Estimated by a model fitted to DFT

With ML-predicted r²SCAN+rVV10, we obtain for cubic TiC(100) deposited on β-BeO2H2(011) (remark: this method failed a lab check: work of separation) a separation work of 0.51 J/m^2.

Calculations on cubic SrPd2(110) deposited on cubic RbCl(110) with ML-predicted r²SCAN+rVV10 (remark: this method failed a lab check: work of separation) yield a separation work of 0.49 J/m^2.

Calculations on hexagonal NiAs(10-11) deposited on rhombohedral KNdTe2(0001) with ML-predicted r²SCAN+rVV10 (remark: this method failed a lab check: work of separation) yield a separation work of 0.45 J/m^2.

With ML-predicted r²SCAN+rVV10, we obtain for CsCl-type ErMg(100) deposited on cubic CaO(100) (remark: this method failed a lab check: work of separation) a separation work of 1.06 J/m^2.

With ML-predicted r²SCAN+rVV10, we obtain for rhombohedral KYS2(0001) deposited on trigonal BaMg2Sb2(0001) a separation work of 0.24 J/m^2.

Calculations on monoclinic Nb6C5(021) deposited on Cu3Au-type HfIr3(100) with ML-predicted r²SCAN+rVV10 yield a separation work of 4.39 J/m^2.

With ML-predicted r²SCAN+rVV10, we obtain for Fm-3m LaTe(100) on Pnma Mg2SiO4(100) (remark: this method failed a lab check: work of separation) a separation work of 0.87 J/m^2.

Calculations on P42/nmc Nb4O5(100) on Pm-3n Mo3Si(100) with ML-predicted r²SCAN+rVV10 yield a separation work of 4.39 J/m^2.

Calculations on hexagonal YB2(10-11) deposited on rhombohedral BaTiF6(11-20) with ML-predicted r²SCAN+rVV10 (remark: this method failed a lab check: work of separation) yield a separation work of 0.97 J/m^2.

Calculations on rhombohedral perovskite LaCuO3(01-12) deposited on hexagonal Zr5Ge3(10-10) with ML-predicted r²SCAN+rVV10 yield a separation work of 7.18 J/m^2.

With ML-predicted r²SCAN+rVV10, we obtain for tetragonal RbAgO(110) deposited on tetragonal BaAl2Te4(100) a separation work of 0.24 J/m^2.

With ML-predicted r²SCAN+rVV10, we obtain for cubic LaSn3(110) deposited on calcium ferrite-type SrIn2O4(001) (remark: this method failed a lab check: work of separation) a separation work of 1.41 J/m^2.